Within ML-r²SCAN, CrMn2AsN (I4/mcm, #140) is found to have a cell volume per atom of 13.1 A^3/atom.
In2TaCu (P4/mmm, #123) was studied in ML-r²SCAN, where its cell volume per atom equals 18.3 A^3/atom.